According to ML-r²SCAN+rVV10 shifted to the HSE06 gap, CsAuPo (Pmma) has an ideal solar cell efficiency for a 0.5 μm thick absorber with direct absorption only of 21.1 %. According to ML-r²SCAN+rVV10 shifted to the HSE06 gap, Ra(OH)Cl (Pnma) has an ideal solar cell efficiency for a 0.5 μm thick absorber with direct absorption only of 0.0 %. According to ML-r²SCAN+rVV10 shifted to the HSE06 gap, Ba$_{11}$Zr$_3$H$_9$N$_9$O$_{16}$ (P-1) has an ideal solar cell efficiency for a 0.5 μm thick absorber with direct absorption only of 0.3 %. At the ML-r²SCAN shifted to the HSE06 gap level, TiBi$_2$O$_5$ (Pnma) shows an ideal solar cell efficiency for a 0.5 μm thick absorber with direct absorption only of 0.3 %. At the ML-r²SCAN shifted to the HSE06 gap level, NaCoC$_4$O$_4$ (C2/c) shows an ideal solar cell efficiency for a 0.5 μm thick absorber with direct absorption only of 0.0 %. According to ML-r²SCAN shifted to the HSE06 gap, Sr$_2$SnSe$_5$ (P2$_1$2$_1$2) has an ideal solar cell efficiency for a 0.5 μm thick absorber with direct absorption only of 24.1 %. According to ML-r²SCAN shifted to the HSE06 gap, AgAuSe (Cmcm) has an ideal solar cell efficiency for a 0.5 μm thick absorber with direct absorption only of 23.2 %. According to ML-r²SCAN shifted to the HSE06 gap, NaLi$_2$TlF$_6$ (R3) has an ideal solar cell efficiency for a 0.5 μm thick absorber with direct absorption only of 0.0 %.